La4Ir3 intermetallic (space group No. 220) | ML-r²SCAN | phonon contribution to the Helmholtz free energy (T = 200 K) -33.5 meV atom⁻¹
ordered Ba0.75Sr0.25Sc2Sb2O (space group No. 99) | ML-r2SCAN+rVV10 | phonon contribution to the Helmholtz free energy (T = 200 K) 8.3 meV atom⁻¹